Surrogate-model predictions

When Pm-3m TaIr3(111) on P6/mmm YCu5(10-10) is calculated with ML-r2SCAN+rVV10, the work of separation per unit area is 3.93 J/m².

When ErMg(111) (Pm-3m) on top of Ca(111) (Fm-3m) is calculated with ML-r2SCAN+rVV10, the work of separation per unit area is 1.5 J/m².

We ran ML-r2SCAN+rVV10 on GeTe(100) (Fm-3m) on top of Cu2CdGeSe4(001) (I-42m) and found that its work of separation per unit area is 0.53 J/m².

We ran ML-r2SCAN+rVV10 on Sn(100) (I41/amd) on top of Mo3B2(110) (P4/mbm) and found that its work of separation per unit area is 3.26 J/m².

When I4/mmm In(110) on P4/mcc TaTe4(110) is calculated with ML-r2SCAN+rVV10, the work of separation per unit area is 0.59 J/m².

We ran ML-r2SCAN+rVV10 on R-3c Ti2O3(0001) on Immm CsS(010) (remark: this method failed a lab check: work of separation) and found that its work of separation per unit area is 1.07 J/m².

When TiTe2(0001) (P-3m1) on top of AlAsO4(0001) (P3121) is calculated with ML-r2SCAN+rVV10 (remark: this method failed a lab check: work of separation), the work of separation per unit area is 0.26 J/m².

We ran ML-r2SCAN+rVV10 on Fm-3m Rh(100) on Fm-3m TbTe(100) and found that its work of separation per unit area is 3.06 J/m².

We ran ML-r2SCAN+rVV10 on I-4 ZnAl2Te4(100) on F-43m TiCoSb(110) and found that its work of separation per unit area is 1.01 J/m².

When HgIn(01-12) (R-3m) on top of PtO2(110) (Pnnm) is calculated with ML-r2SCAN+rVV10 (remark: this method failed a lab check: work of separation), the work of separation per unit area is 2.48 J/m².

When P63/m Nb3Se4(10-10) on Fm-3m DyH2(111) is calculated with ML-r2SCAN+rVV10, the work of separation per unit area is 1.39 J/m².

When FeNi(101) (P4/mmm) on top of HfMo2(110) (Fd-3m) is calculated with ML-r2SCAN+rVV10, the work of separation per unit area is 4.2 J/m².

We ran ML-r2SCAN+rVV10 on V3S(101) (I-42m) on top of Bi(0001) (R-3m) and found that its work of separation per unit area is 1.57 J/m².

When Ti2AlC(0001) (P63/mmc) on top of Si(100) (Fd-3m) is calculated with ML-r2SCAN+rVV10 (remark: this method failed a lab check: work of separation), the work of separation per unit area is 3.84 J/m².

We ran ML-r2SCAN+rVV10 on MgCu2(100) (Fd-3m) on top of MoB(001) (I41/amd) and found that its work of separation per unit area is 3.19 J/m².

We ran ML-r2SCAN+rVV10 on HfH2(101) (I4/mmm) on top of Au(100) (Fm-3m) and found that its work of separation per unit area is 2.89 J/m².

We ran ML-r2SCAN+rVV10 on Fm-3m Co2MnGe(110) on P-4m2 AlInP2(100) [zincblende (110)] (remark: this method failed a lab check: work of separation) and found that its work of separation per unit area is 2.52 J/m².

When the interface between Sr(111) and ZrSiO4(101) is calculated with ML-r2SCAN+rVV10 (remark: this method failed a lab check: a work of adhesion's change between two substrates), the interface separation energy is 1.4 J/m².

We ran ML-r2SCAN+rVV10 on ZrSi(010) (Cmcm) on top of HfSe2(0001) (P-3m1) (remark: this method failed a lab check: work of separation) and found that its work of separation per unit area is 0.35 J/m².

We ran ML-r2SCAN+rVV10 on F-43m GaN(100) on F-43m BP(100) and found that its work of separation per unit area is 5.68 J/m².

When I4/mmm TiH2(101) on P63/mmc YSF(0001) is calculated with ML-r2SCAN+rVV10 (remark: this method failed a lab check: work of separation), the work of separation per unit area is 0.65 J/m².

We ran ML-r2SCAN+rVV10 on Nb3B4(001) (Immm) on top of Mg2Si(111) (Fm-3m) (remark: this method failed a lab check: work of separation) and found that its work of separation per unit area is 2.37 J/m².

When LaSn3(110) (Pm-3m) on top of PtSb(10-11) (P63/mmc) is calculated with ML-r2SCAN+rVV10, the work of separation per unit area is 2.07 J/m².

We ran ML-r2SCAN+rVV10 on Ba3W2O9(11-20) (R-3c) on top of GeO2(100) (P42/mnm) and found that its work of separation per unit area is 0.56 J/m².